Formula, Symmetry, System, Functional, Remark, Result
cubic Y₄PtNi₁₂, "Im3̄m, no. 229", -, ML-r2SCAN, -, energy of formation -0.35 eV per atom
tetragonal YHf₂Ga₂, "P4/mbm, no. 127", -, ML-r2SCAN, -, predicted band gap 0.00 eV
interface between ytterbium and InGaP₂ (001), -, -, ML-r2SCAN, -, interface energy -2.71 J/m²
gallium nitride with an a-Lu₀.₉Hf₀.₁O₁.₁₃N₀.₂₈ overlayer, -, -, ML-r2SCAN with hybrid band edges, a learned potential made the glass; this method failed a lab check, electron barrier 1.09 eV
quaternary Heusler TaFeCoAl, -, -, "ML-r2SCAN, quasi-harmonic to first order", -, mean linear thermal expansion at 300 K by r2SCAN 7.3 10⁻⁶/K
calcium carbonate (101̄4)–chromium (110) interface, -, -, ML-r2SCAN+rVV10 with HSE06 band edges, -, electron barrier 2.88 eV
IrPd3Al4, Cm, -, ML-r2SCAN, -, plasma frequency 5.35 eV
trigonal Y₂CH₂, "P3̄m1, no. 164", -, ML-r2SCAN+D4, -, shear modulus 71 GPa
1L-MoS₂ with an a-Ta₀.₆Sc₀.₄O₂.₁ overlayer, -, -, ML-r2SCAN with hybrid band edges, a learned potential made the glass; this method failed a lab check, electron barrier 1.64 eV
orthorhombic Sr₅Sn₂As₆, "Pbam, no. 55", "Sn on the Sr site, in the growth that favours it most", ML-r2SCAN+rVV10 with HSE06 band edges, further charges may be stable, formation energy with Fermi level in mid gap 0.84 eV
trigonal Ba₂Zn₃P₂PdAu, "P3m1, no. 156", -, ML-r2SCAN+rVV10, -, shear modulus 27.9 GPa
melt-quenched amorphous Al₂₆.₉B₁₀.₇Ti₂O₆₀.₄, -, -, ML-r2SCAN, a learned potential made the glass, static dielectric constant 7.5
triclinic Ca₂Ni₇F₁₈, "P1̄, no. 2", -, ML-r2SCAN, -, mean electron mass 16.3 electron masses
ZnNi2Te6PbO16, P-1, -, ML-r2SCAN+U, without LO-TO splitting, top optical phonon 774 cm⁻¹
AlHfN2, P3, -, ML-r2SCAN, -, plasma frequency 3.06 eV
largely disordered PtZr on amorphous HfSiO4 with 2 O/nm² between them, -, -, ML-r2SCAN, a learned potential made the glass, unrelaxed work of separation 2.72 J/m²
Ba2LuHfHO5, P4/mmm, -, ML-r2SCAN0, -, static permittivity 24.3
Al0.5Ga0.5Sb/In0.4375Ga0.5625As0.5Sb0.5 on InP(110), -, -, ML-HSE06 + spin-orbit coupling, this method failed a lab check, electron barrier from the first layer into the second -0.38 eV
tetragonal magnesium fluoride (100)/tetragonal copper indium diselenide (101) heterojunction, -, -, ML-r2SCAN+rVV10 with HSE06 band edges, -, valence offset (film less substrate) -5.95 eV
melt-quenched amorphous Sn₂₄.₉Zn₆.₈Ge₃.₉O₆₄.₄, -, -, ML-r2SCAN+rVV10, a learned potential made the glass, Young's modulus 117 GPa
melt-quenched amorphous Al₂₄.₆Nb₁₁O₆₄.₄, -, -, ML-r2SCAN+rVV10, a learned potential made the glass, density 3.85 g/cm³
interface between YSn₃ and β-Ga₂O₃ (001), -, -, ML-r2SCAN, -, interface energy -1.29 J/m²
1L-WSi₂N₄ supported on arsenic (011̄2), -, -, ML-r2SCAN+rVV10 with HSE06 band edges, this method failed a lab check, electron barrier 1.42 eV
Li4MnCl6F, C2, -, ML-r2SCAN+U+rVV10, -, predicted band gap 0.50 eV
"In₀.₃₇₅Al₀.₆₂₅As₀.₆₂₅P₀.₃₇₅/Ga₀.₄₃₇₅Al₀.₅₆₂₅P, pseudomorphic on GaAs(001)", -, -, ML-HSE06 + spin-orbit coupling, this method failed a lab check, hole barrier from the first layer into the second 0.23 eV
tetragonal Y₂AgAl₁₆, "P4̄2m, no. 111", -, "ML-r2SCAN, quasi-harmonic to first order", -, mean linear thermal expansion at 300 K by r2SCAN 15.8 10⁻⁶/K
bilayer ZrTiTe4, -, -, ML-r2SCAN+rVV10, this method failed a lab check, work of separation 0.343 J/m²
ScCr8Ni7B8, Pmm2, -, ML-r2SCAN, -, predicted band gap 0.00 eV
WRh5In7, Imm2, -, ML-r2SCAN, -, energy of formation -0.27 eV per atom
NaZn4AsTe3O16, P2/m, -, ML-PBEsol, -, energy of formation -1.22 eV per atom
La4Bi2O9, P-3c1, "Bi and La on each other's sites, charge: 0", ML-r2SCAN, -, energy to exchange two nearby atoms 0.20 eV
"melt-quenched amorphous germanium-arsenic-phosphorus-sulfur (10 at.% Ge, 10 at.% As, 16 at.% P and 64 at.% S)", -, -, ML-r2SCAN+rVV10, a learned potential made the glass, Young's modulus 14.0 GPa